Output of a DFT surrogate (not calculations)

Dy6IrSi2 [P-62m] by ML-r²SCAN -> hydrostatic bulk modulus 72 GPa
Cu3Bi8Pd12Pt9 [Pmmm] by ML-r²SCAN -> hydrostatic bulk modulus 153 GPa
Ti2V3Sn [I4mm] by ML-r²SCAN -> hydrostatic bulk modulus 111 GPa
rhombohedral As$_2$Ge$_3$Sb [R$\bar{3}$m] by ML-r2SCAN+rVV10 -> hydrostatic bulk modulus 34 GPa
Ba2OTe [Ibam] by ML-r2SCAN+rVV10 -> hydrostatic bulk modulus 37 GPa
W(PO4)F [C2/c] by ML-r2SCAN+U -> hydrostatic bulk modulus 47 GPa
rhombohedral Nb$_3$Se$_8$V [R$\bar{3}$m] by ML-r2SCAN+rVV10 -> hydrostatic bulk modulus 29 GPa
tetragonal AsNb$_5$S$_2$ScSn$_4$ [P4/mmm] by ML-r²SCAN -> hydrostatic bulk modulus 119 GPa